ML-DFT-r2SCAN predicts that BePd on InAlAs2(001) has an interfacial energy σ of 0.82 J m-2.
ML-DFT-HSE06 gives the P_In defect in Ga3InP4 (No. 121) (remark: further charges may be stable) an acceptor ionization energy (0/-) of 1.90 eV.
ML-DFT-r2SCAN gives Sn3FeZn12 (No. 123) an estimated band-gap energy of 0.00 eV.
ML-DFT-PBEsol gives Hf2Co3 (No. 220) a bulk modulus K of 192 GPa.